Approximate values from a learned model (not simulated directly)

crystal	method	remark	W_sep [J/m2]
Au(111) on TiSi-ended Ti5Si3(10−11) (Mn5Si3 structure)	ML-r²SCAN+rVV10	this method failed a lab check	3.05
Sc2O3(110) (bixbyite type)/CuZn(110) interface	ML-r²SCAN+rVV10	this method failed a lab check	0.96
CaMoO4(001) (scheelite type)/Fe(110) interface	ML-r²SCAN+rVV10	this method failed a lab check	1.31
KCl(001) (rock salt type)/Ca(111) interface	ML-r²SCAN+rVV10	this method failed a lab check	0.22
LiCl(110) (rock salt type)/CuPd(110) interface	ML-r²SCAN+rVV10	this method failed a lab check	0.70
Nb(110) on Ta2O5(100) (B-type pentoxide structure)	ML-r²SCAN+rVV10	this method failed a lab check	2.40
Pt3Sn(111) on Al2O3(11−20) (corundum structure)	ML-r²SCAN+rVV10	this method failed a lab check	1.10
Sb2O3(100) (valentinite type)/Ce(001) interface	ML-r²SCAN+rVV10	this method failed a lab check	1.03
NaCl(001) (rock salt type)/Ag(001) interface	ML-r²SCAN+rVV10	this method failed a lab check	0.38
TiAl(101) on Si-ended La2SiO5(010) (X1 oxyorthosilicate structure)	ML-r²SCAN+rVV10	this method failed a lab check	1.25
Rh(111) on MoC(10−10) (tungsten carbide structure)	ML-r²SCAN+rVV10	this method failed a lab check	5.22
LiF(110) (rock salt type)/Ta(110) interface	ML-r²SCAN+rVV10	this method failed a lab check	0.75
Ti2N(111) (anti-rutile type)/Ni(001) interface	ML-r²SCAN+rVV10	this method failed a lab check	3.91
ZnWO4(010) (wolframite type)/Rh(001) interface	ML-r²SCAN+rVV10	this method failed a lab check	1.24
Os(0001) on Li2SiO3(100) (lithium metasilicate structure)	ML-r²SCAN+rVV10	this method failed a lab check	0.57
Na(110) on MgTiO3(0001) (ilmenite structure)	ML-r²SCAN+rVV10	this method failed a lab check	1.05
BaO-terminated BaZrO3(001) (cubic perovskite type)/Mg(0001) interface	ML-r²SCAN+rVV10	this method failed a lab check	0.61
Mo2N(101) (anti-anatase type)/Ga(010) interface	ML-r²SCAN+rVV10	this method failed a lab check	2.61
B-terminated TaB2(0001) (aluminium diboride type)/Fe(110) interface	ML-r²SCAN+rVV10	this method failed a lab check	4.56
TiB(210) (FeB type)/Li(110) interface	ML-r²SCAN+rVV10	this method failed a lab check	2.06
TaN(11−20) (ε-TaN structure)/W(110) interface	ML-r²SCAN+rVV10	this method failed a lab check	3.65
TaN-terminated Ta2N(−12−11) (ε-Fe2N type)/Zr(0001) interface	ML-r²SCAN+rVV10	this method failed a lab check	4.14
Y2Si2O7(111) (thortveitite type)/RuAl(110) interface	ML-r²SCAN+rVV10	this method failed a lab check	1.07
Ga2O3(010) (β-gallia structure)/CuAu(101) interface	ML-r²SCAN+rVV10	this method failed a lab check	1.45
Pd2Si(11−21) (Fe2P type)/Sn(100) interface	ML-r²SCAN+rVV10	this method failed a lab check	1.82
B-terminated ReB2(0001) (rhenium diboride type)/Al3Sc(111) interface	ML-r²SCAN+rVV10	this method failed a lab check	2.63
La2SiO5(100) (X1 oxyorthosilicate type)/K(110) interface	ML-r²SCAN+rVV10	this method failed a lab check	0.53
Ta2C(01−12) (anti-CdI2 type)/Zr(0001) interface	ML-r²SCAN+rVV10	this method failed a lab check	4.03
N-terminated Ti3AlN(001) (antiperovskite type)/Co(0001) interface	ML-r²SCAN+rVV10	this method failed a lab check	3.42
LaB6(111) (calcium hexaboride type)/W(110) interface	ML-r²SCAN+rVV10	this method failed a lab check	3.27
ZnF2(110) (rutile type)/Ca(111) interface	ML-r²SCAN+rVV10	this method failed a lab check	2.30
TiAl(101) on MoSi2(001) (molybdenum disilicide structure)	ML-r²SCAN+rVV10	this method failed a lab check	3.67